A fitted model's guesses for known or invented materials (not first-principles results)

We ran ML-r2SCAN+rVV10 with HSE06 band edges on barium zincate (10-10)/monoclinic bismuth vanadate (010) and found that its barrier height for electrons going from BiVO4 to BaZnO2 is 1.1 eV.